Q: What does ML-r2SCAN+rVV10 and r2SCAN give for Sn2S5 (Cc)?
A: The largest shear piezoelectric modulus d is 69 pC/N.